Task: estimate the ML-DFT (r2SCAN) result for a neutral N vacancy in Li10Ta8N9 [P31m] (N-rich).
Answer: defect formation enthalpy ΔH_f 3.7 eV

Task: estimate the ML-DFT (r2SCAN) result for a neutral aluminum vacancy defect in inverse Heusler AlTi2V (Al-rich).
Answer: defect formation enthalpy ΔH_f 3.1 eV

Task: estimate the ML-r²SCAN+rVV10 result for a neutral tellurium vacancy defect in Ag2BaTe2 [P-3m1, No. 164] (Te-rich).
Answer: defect formation enthalpy ΔH_f 2.5 eV

Task: estimate the ML-DFT (r2SCAN) result for a neutral manganese vacancy defect in Mn2Si4W [Immm, No. 71] (Mn-rich).
Answer: defect formation enthalpy ΔH_f 1.8 eV

Q: What does ML-DFT (r2SCAN) give for a neutral sulfur vacancy defect in Ge2MgRb4S7 [Cc, No. 9] (S-rich)?
A: The defect formation enthalpy ΔH_f is 1.6 eV.

Task: estimate the ML-DFT (r2SCAN) result for a neutral O vacancy in BOI [R-3m] (O-rich).
Answer: defect formation enthalpy ΔH_f 6.4 eV

Q: What does ML-r²SCAN+rVV10 give for a neutral Ag vacancy in Ag2HgSnTeSe3 [Cm] (Ag-rich)?
A: The defect formation enthalpy ΔH_f is 0.4 eV.

Task: estimate the ML-DFT (r2SCAN) result for a neutral nickel vacancy defect in CaNi4O5 [I4/m, No. 87] (Ni-rich).
Answer: defect formation enthalpy ΔH_f 2.9 eV